Estimates for ideal, clean interfaces

tetragonal Zr₅Te₄(100) on tetragonal ZrH₂(101) by surrogate r2SCAN+rVV10 → interfacial work of separation 0.73 J/m²
tetragonal Mo₂N(001) on cubic DyNiSb(110) by surrogate r2SCAN+rVV10 (remark: this method failed a lab check: work of separation) → interfacial work of separation 2.57 J/m²
cubic Fe(110) on orthorhombic Ta₃N₅(001) by surrogate r2SCAN+rVV10 (remark: this method failed a lab check: work of separation) → interfacial work of separation 2.72 J/m²
tetragonal MgGeAs₂(100) on tetragonal BaTiO₃(110) by surrogate r2SCAN+rVV10 → interfacial work of separation 1.1 J/m²
rhombohedral LaCuO₂(011̄2) on tetragonal CsN₃(112) by surrogate r2SCAN+rVV10 → interfacial work of separation 0.73 J/m²
cubic C(111) on cubic SnTe(100) by surrogate r2SCAN+rVV10 → interfacial work of separation 2.71 J/m²
cubic AcH₂(110) on cubic RbCl(110) by surrogate r2SCAN+rVV10 (remark: this method failed a lab check: work of separation) → interfacial work of separation 0.39 J/m²
R-3m Ti8C5(01-12) on Fd-3m YPt2(100) by surrogate r2SCAN+rVV10 → interfacial work of separation 3.05 J/m²
tetragonal Ba₂ZnN₂(001) on tetragonal MgGeAs₂(001) by surrogate r2SCAN+rVV10 → interfacial work of separation 1.68 J/m²
Ce(111) on an Y₂Si₂O₇(110) (thortveitite structure) substrate by surrogate r2SCAN+rVV10 (remark: this method failed a lab check: a work of adhesion's change between two substrates) → interfacial work of separation 1.33 J/m²
R-3m PdCoO2(0001) on Fm-3m ThSe(100) by surrogate r2SCAN+rVV10 → interfacial work of separation 4.73 J/m²
tetragonal BaWO₄(101) on orthorhombic P(010) by surrogate r2SCAN+rVV10 → interfacial work of separation 0.28 J/m²